Estimated by a model fitted to DFT

ScAs (100)/Nb₃Te₄ (101̄0) interface | ML-estimated r2SCAN+rVV10 | work of separation 0.99 J/m²
AlB2-type YSi₂ (112̄0)/TaTe₂ (201̄) interface | ML-estimated r2SCAN+rVV10 | work of separation 0.65 J/m²
Im-3m V(100) on P63/mmc Hf(10-11) | ML-estimated r2SCAN+rVV10 | work of separation 4.11 J/m²
ScGe₂ (010)/AlAs (110) interface | ML-estimated r2SCAN+rVV10 (remark: this method failed a lab check: work of separation) | work of separation 1.5 J/m²
LaCrO₃ (001)/RbLaO₂ (101̄4) interface | ML-estimated r2SCAN+rVV10 | work of separation 0.93 J/m²
Ag (100)/ZnAl₂O₄ (100) interface | ML-estimated r2SCAN+rVV10 (remark: this method failed a lab check: work of separation) | work of separation 1.09 J/m²
P6/mmm ScB2(10-11) on R-3m Ti5Al2C3(0001) | ML-estimated r2SCAN+rVV10 | work of separation 3.76 J/m²
NaYS₂ (0001)/hexagonal ZnS (0001)B interface | ML-estimated r2SCAN+rVV10 | work of separation 0.39 J/m²
P63mc MoN(11-20) on Pm-3m LaPd3(111) | ML-estimated r2SCAN+rVV10 | work of separation 3.09 J/m²
NbRu (101)/Ni₃C (101̄4) interface | ML-estimated r2SCAN+rVV10 | work of separation 4.42 J/m²
Sr₃V₂O₈ (011̄2)/CeO₂ (110) interface | ML-estimated r2SCAN+rVV10 | work of separation 1.24 J/m²
Fe₃Si (111)/GaAs (111)B interface | ML-estimated r2SCAN+rVV10 (remark: this method failed a lab check: work of separation) | work of separation 2.6 J/m²
MoSi₂ (001)/tetragonal YSi₂ (101) interface | ML-estimated r2SCAN+rVV10 | work of separation 2.53 J/m²
F-43m GaSb(111)A on Fm-3m PbSe(111) | ML-estimated r2SCAN+rVV10 | work of separation 0.59 J/m²
TaSi₂ (101̄0)/ThNi₂ (101̄0) interface | ML-estimated r2SCAN+rVV10 | work of separation 4.94 J/m²
Hf (0001)/Ca₄P₂O (001) interface | ML-estimated r2SCAN+rVV10 (remark: this method failed a lab check: work of separation) | work of separation 1.42 J/m²